compound	symmetry	system	theory	remark	result
monoclinic Zn₃Te₂Se	Cc	Zn-site Co	ML-HSE06	further charges may be stable	(0/-) thermodynamic transition level above the valence band edge 1.66 eV
monoclinic Si₉Mo₂WN₁₈	P2₁/m	-	ML-r2SCAN	-	average LTC at 300 K excluding isotope scattering, from r2SCAN Boltzmann transport calculations 38 W/(m·K)
PtAl₂/In₂AsP(110) Schottky junction	-	-	ML-r2SCAN	-	interface energy per unit area 0.80 J m⁻²
orthorhombic La₃YCu₃H₄Pd	Fmmm	neutral Y-site vacancy, yttrium chemical potential at its upper limit	ML-r2SCAN	-	defect formation enthalpy ΔH_f 2.98 eV